# Approximate values from a learned model for real and hypothetical materials

Calculations on a-Ga$_{21}$Ge$_{16}$Sb$_{63}$ with an ML model of a learned potential yield a density of 5.47 g/cm³. Calculations on a lead titanate/LaAl$_{x}$In$_{1-x}$O$_{3}$ (x = 0.5) heterostructure grown on LaScO$_{3}$(001) with an ML model of a dielectric-dependent hybrid + spin-orbit coupling (remark: this method failed a lab check) yield a hole barrier from the first layer into the second of 1.21 eV. Calculations on dilute-limit Mo incorporation in bcc Cr with ML-r²SCAN yield a heat of solution from its element of 0.59 eV. Calculations on Mn$_{7}$Ta$_{3}$Ac$_{3}$Ca$_{3}$P$_{6}$O$_{38}$ [P-1] (evaluated at temperature T = 300 K) with ML-r²SCAN+U yield an isotopically pure lattice thermal conductivity of 1.59 W/(m K).